Crystal	Symmetry	System	Functional	Surface energy per unit area [J m-2]
Fe₅Co₄Ge(113̄) surface	C2/m	-	ML-r²SCAN	2.45
Rh₂Ge(101̄0) surface	P6₃/mmc	-	ML-r²SCAN	1.80
YSc₂S₄(100) surface	Cmmm	-	ML-r2SCAN+rVV10	0.75
CsBi	P21/m	(010) surface	ML-RPBE	0.03